Hg<sub>0.625</sub>Mg<sub>0.375</sub>Te/Zn<sub>0.1875</sub>Cd<sub>0.25</sub>Mg<sub>0.5625</sub>Te interface grown on InSb(110); ML-HSE06 + spin-orbit coupling (remark: this method failed a lab check); CBM of the second layer relative to the first layer: 0.96 eV
Cu<sub>8</sub>Fe<sub>2</sub>O<sub>5</sub>(VO<sub>4</sub>)<sub>4</sub> [C2]; ML-r²SCAN+U and HSE06; low-frequency dielectric constant: 11.5
NaTaO<sub>3</sub>/PbZr<sub>0.25</sub>Ti<sub>0.75</sub>O<sub>3</sub> interface grown on SrTiO<sub>3</sub>(001); an ML model of a dielectric-dependent hybrid + spin-orbit coupling (remark: this method failed a lab check); VBM of the first layer relative to the second layer: -1.41 eV
Fm-3m Xe(111) on I-42d CuGaS2(103); ML-r²SCAN+rVV10 with HSE06 band edges; VBM of the film relative to the substrate: -2.10 eV
SnMo<sub>2</sub>O<sub>5</sub> [C2/c]; ML-DD-r²SCANH with spin-orbit coupling; estimated band gap E<sub>g</sub>: 1.64 eV
film of orthorhombic CrB (021) on cubic NbC (100); ML-r²SCAN+rVV10 (remark: this method failed a lab check); separation work: 3.86 J m⁻²
HfN/ZrO<sub>2</sub> stack; ML-r2SCAN (remark: a learned potential made the glass); unrelaxed W<sub>sep</sub>: 3.33 J m⁻²
V<sub>3</sub>Ir on Ge (001); ML-r²SCAN with HSE06 band edges (remark: this method failed a lab check); electron injection barrier: 0.59 eV
1L-α-In<sub>2</sub>Se<sub>3</sub> (tetrahedral In down) in contact with Sc (0001); ML-r²SCAN+rVV10; unrelaxed work of adhesion: 6.23 J m⁻²
BiSc<sub>3</sub>Te<sub>2</sub> [Immm]; ML-r²SCAN, quasi-harmonic to first order; direction-averaged linear expansion coefficient α<sub>L</sub>(300 K) computed with the r2SCAN functional: 14.3 ppm/K
Nb<sub>5</sub>NiPb<sub>3</sub> [P6<sub>3</sub>/mcm]; ML-r2SCAN; shear modulus: 71 GPa
SrNdCuGaO5 [Cm]; ML-r2SCAN; effective hole mass: 0.59 m_0
FrTiBr<sub>3</sub> [C2/c]; ML-r²SCAN+U+rVV10 and PBEsol+U; clamped-ion dielectric permittivity ε(∞): 3.62
Zr<sub>3</sub>Au<sub>4</sub>Sn<sub>4</sub> [I-42m]; ML-HSE06; estimated band gap E<sub>g</sub>: 0.64 eV
In<sub>2</sub>O<sub>3</sub>–Ga<sub>2</sub>O<sub>3</sub>–SnO<sub>2</sub> glass (33.3 mol% In<sub>2</sub>O<sub>3</sub>, 29.3 mol% Ga<sub>2</sub>O<sub>3</sub>, 37.4 mol% SnO<sub>2</sub>); ML-r²SCAN+rVV10 (remark: a learned potential made the glass); dens.: 6.31 g/cm^3
La<sub>2</sub>IrAu<sub>3</sub>Ga<sub>4</sub> [P-4m2]; ML-r2SCAN; bare plasma frequency ω<sub>pl</sub>: 4.09 eV